Estimated by a model fitted to DFT

TaN(10-10) [P-62m]/NbSe2(0001) junction
functional: ML-r²SCAN+rVV10
interfacial work of separation: 2.2 J/m2